Approximate values: calculated results with some random noise added.

[approximate HSE06] The binding energy Eb (neutral defects, positive means attraction) for Se on S's site next to W on Mo's site in 2H-MoS2 (P63/mmc) is about 0.06 eV.
The value we adopt for the approximate r²SCAN segregation free energy at grain boundaries (ΔF_seg) of Ge in Pd at 650 K is about -0.92 eV.
The approximate HSE06 number for the binding energy Eb (Si_Al^{-1} + V_N^{-2} -> (Si_Al–V_N)^{-3}, positive means attraction) of Si on Al's site next to a vacancy of N in wurtzite AlN (P63mc) is 2.51 eV.
Here the acceptor level (0/-1) above Ev for the carbon-carbon pair (C_N–C_N) in h-BN (P63/mmc, no. 194) is given by approximate HSE06 as 1.78 eV.
For the binding energy Eb (neutral defects, positive means attraction) of interstitial F next to interstitial O in diamond-cubic Ge (Fd-3m), approximate HSE06 yields about 0.8 eV.
For the nitrogen-magnesium pair (N_O–Mg_Al) in corundum (Al2O3) (remark: Mg_Al–N_O(-2) is lower with its parts further apart), we find the approximate r²SCAN lowest energy found relative to the nearest-neighbour configuration for defects 3.86 Å apart in charge state -2 to be about -0.68 eV.
[approximate HSE06] The 3D migration energy barrier Em for calcium hopping between interstitial positions in corundum Al2O3 (charge state +2) is 3.10 eV.
For a CaWO4(001) (I41/a)/YCuO2(10-10) (P63/mmc) stack, the approximate r2SCAN+rVV10 with HSE06 band edges valence band offset Ev(CaWO4) − Ev(YCuO2) is about -2.31 eV.
Q: What is the approximate HSE06 3D migration energy barrier Em for tin hopping between interstitial positions in bixbyite Sc2O3 (charge state +4)? A: 2.28 eV.
Using approximate HSE06 + SOC, we find that the valence band offset Ev(Si) − Ev(Si0.875Ge0.125) for Si/Si0.875Ge0.125 on Si0.75Ge0.25(110) is -0.18 eV.
